Approximate values: calculated results with some random noise added.

The entry for Ga on Si's site next to P on Si's site in diamond cubic Si (Fd-3m) records the approximate HSE06 binding energy of the complex (neutral defects, positive if bound) as 1.66 eV.
Approximate HSE06 puts the binding energy of the complex (neutral defects, positive if bound) for the F-Y pair (F_{O}–Y_{Zr}) in monoclinic O₂Zr at about 5.2 eV.
Checked the approximate HSE06 binding energy of the complex (neutral defects, positive if bound) for the Zr-Cu pair (Zr_{Hf}–Cuᵢ) in monoclinic HfO₂ and got about 0.5 eV.
Approximate HSE06 predicts the binding energy of the complex (neutral defects, positive if bound) for the In–vacancy pair (In_{Si}–V_{Si}) in diamond cubic Si (Fd3̄m, no. 227) to be 2.1 eV.
As for the H-H pair (Hᵢ–Hᵢ) in zinc-blende BN, the binding energy of the complex (neutral defects, positive if bound) with approximate HSE06 comes out at 4.2 eV.
Question: For the As-Pt pair (As_{Si}–Pt_{Si}) in diamond cubic Si (Fd3̄m, no. 227), what is the binding energy of the complex (neutral defects, positive if bound) in approximate HSE06? Answer: 1.1 eV.
Approximate HSE06 | the Ge-P pair (Ge_{C}–P_{C}) in cubic diamond (C) | binding energy of the complex (neutral defects, positive if bound) | -2.08 eV
Our approximate HSE06 estimate of the binding energy of the complex (neutral defects, positive if bound) for the Sn-vacancy pair (Sn_{Ga}–V_{In}) in monoclinic GaInO₄Zn (P2/m, no. 10, long-range-ordered alloy) (remark: Sn_Ga–v_In(0) can rearrange into a lower defect; Sn_Ga–v_In can rearrange into a lower defect; the host may rearrange around v_In(0)) is about 2.19 eV.
We consider the B-N pair (B_{Si}–N_{C}) in 3C-CSi (F4̄3m, no. 216), for which the approximate HSE06 binding energy of the complex (neutral defects, positive if bound) is about 2.54 eV.
The approximate HSE06 functional places the binding energy of the complex (neutral defects, positive if bound) for the Al-Zr pair (Al_{In}–Zr_{In}) in bixbyite In₂O₃ at about 0.22 eV.
Approximate HSE06 predicts the binding energy of the complex (neutral defects, positive if bound) for the Al-Si pair (Al_{Ge}–Si_{Ge}) in argutite (GeO₂) to be about -0.1 eV.
Q: What is the approximate HSE06 binding energy of the complex (neutral defects, positive if bound) for the Ga-Ga pair (Ga_{Al}–Ga_{Al}) in θ-Al₂O₃ (C2/m, no. 12)? A: about -0.08 eV.
Approximate HSE06 predicts the binding energy of the complex (neutral defects, positive if bound) for the O-O pair (O_{N}–O_{N}) in wurtzite AlN (P6₃mc, no. 186) to be about 1.43 eV.
